# Output of a DFT surrogate for possibly hypothetical materials (not calculations)

ML-r2SCAN with HSE06 band edges run on SrCaO2 (space group I41/amd), La on Ca's site (remark: further charges may be stable) finished: transition level above valence band (+1/0) = 5.03 eV
ML-GGA-PBEsol run on Mo5Si3 (space group I4/mcm), neutral Mo vacancy, Mo-rich finished: defect formation energy = 1.81 eV
ML-r2SCAN with HSE06's shift run on amorphous Si31Ge47S22 (remark: a learned potential made the glass; this method failed a lab check) finished: predicted Tauc gap = 0.89 eV
ML-r²SCAN run on a-Mg-B-Si-O-N (cation ratio Mg:B:Si = 72:19:9, N/(N+O) = 0.5) (remark: a learned potential made the glass) finished: static dielectric constant = 9.7
ML-r2SCAN+rVV10 run on C16H12N2O4S (space group P-1) finished: hole mass = 9.0 m_e
ML-r²SCAN run on Ga dissolved in Cu at 600 K finished: free energy of segregation to grain boundaries = -0.23 eV
ML-r2SCAN+rVV10 run on SiO2(101) (α-cristobalite type)/Ag(001) interface (remark: this method failed a lab check) finished: work of separation = 0.30 J/m²
ML-HSE06 + spin-orbit coupling run on junction between In0.25Al0.3125Ga0.4375As and In0.125Al0.875As, (001) orientation, at the in-plane lattice constant of GaAs (remark: this method failed a lab check) finished: hole barrier from the first layer into the second = 0.36 eV